Surrogate-model predictions for known or invented materials:

ML-r2SCAN run on amorphous Al52S35La13 oxynitride with 17% N (remark: a learned potential made the glass) finished: predicted bandgap with tail states = 3.35 eV
ML-HSE06 run on amorphous Si75Al25 oxynitride with 37% N (remark: a learned potential made the glass) finished: predicted bandgap with tail states = 4.66 eV
ML-r2SCAN+D3 run on melt-quenched amorphous Ge43Si11Se22Te24 (remark: a learned potential made the glass) finished: predicted band gap excluding tail states = 1.20 eV
ML-HSE06 run on amorphous As28Sb10Si9Se35Te18 (remark: a learned potential made the glass) finished: predicted band gap excluding tail states = 1.90 eV
ML-HSE06 run on melt-quenched amorphous Te9Ge8S83 (remark: a learned potential made the glass) finished: predicted band gap excluding tail states = 2.70 eV
ML-HSE06 run on melt-quenched amorphous Ga50Si7Se43 (remark: a learned potential made the glass) finished: predicted band gap excluding tail states = 2.28 eV
ML-r2SCAN run on melt-quenched amorphous 75.8SiO2–16.8Sc2O3–7.5Y2O3 (mol%) (remark: a learned potential made the glass) finished: predicted bandgap with tail states = 4.44 eV
ML-r2SCAN+D3 run on amorphous As30Te64Se6 (remark: a learned potential made the glass) finished: predicted band gap excluding tail states = 0.98 eV
ML-HSE06 run on melt-quenched amorphous 41SrO–41MgO–18SiO2 (mol%) (remark: a learned potential made the glass) finished: predicted bandgap with tail states = 4.61 eV
ML-HSE06 run on amorphous La45Y34Si21 oxide (remark: a learned potential made the glass) finished: predicted bandgap with tail states = 5.21 eV
ML-HSE06 run on melt-quenched amorphous Ge32Ga13S55 (remark: a learned potential made the glass) finished: predicted band gap excluding tail states = 2.41 eV
ML-HSE06 run on amorphous Se53La25Y15Ti7 oxynitride with 36% N (remark: a learned potential made the glass) finished: predicted bandgap with tail states = 3.34 eV
ML-HSE06 run on melt-quenched amorphous Ge29Si9Ga7S45Se10 (remark: a learned potential made the glass) finished: predicted band gap excluding tail states = 2.40 eV
ML-r2SCAN run on melt-quenched amorphous Si0.76Ti0.24O1.063N0.624 (remark: a learned potential made the glass) finished: predicted bandgap with tail states = 1.93 eV
ML-HSE06 run on amorphous Sb13Si18Se41Te28 (remark: a learned potential made the glass) finished: predicted band gap excluding tail states = 1.99 eV
ML-r2SCAN+D3 run on melt-quenched amorphous As40Ga21Sb3S36 (remark: a learned potential made the glass) finished: predicted band gap excluding tail states = 1.56 eV
ML-r2SCAN+D3 run on amorphous Ge13Sb14Te73 (remark: a learned potential made the glass) finished: predicted band gap excluding tail states = 0.90 eV
ML-HSE06 run on amorphous Si60Ti23Mg17 oxynitride with 22% N (remark: a learned potential made the glass) finished: predicted bandgap with tail states = 3.32 eV
ML-r2SCAN run on melt-quenched amorphous 42SiO2–34.6MgO–14.2Al2O3–9.3La2O3 (mol%) (remark: a learned potential made the glass) finished: predicted bandgap with tail states = 4.28 eV
ML-r2SCAN run on melt-quenched amorphous Si0.68Al0.32O1.271N0.38 (remark: a learned potential made the glass) finished: predicted bandgap with tail states = 3.86 eV
ML-HSE06 run on melt-quenched amorphous Ge22As23S31Te24 (remark: a learned potential made the glass) finished: predicted band gap excluding tail states = 1.82 eV
ML-HSE06 run on melt-quenched amorphous As64S36 (remark: a learned potential made the glass) finished: predicted band gap excluding tail states = 2.11 eV
ML-HSE06 run on melt-quenched amorphous As20Ge13Si9Te58 (remark: a learned potential made the glass) finished: predicted band gap excluding tail states = 1.42 eV
ML-r2SCAN+D3 run on amorphous Si58Te34Se8 (remark: a learned potential made the glass) finished: predicted band gap excluding tail states = 1.41 eV